A fitted model's guesses (not first-principles results).

Compound	Symmetry	Theory	E_f [eV/atom]
cubic HfMo₃	Fm3̄m, No. 225	ML-r²SCAN	0.0
cubic Ca₃HgSe₃S	Pm3̄m, No. 221	ML-r2SCAN+rVV10	-1.8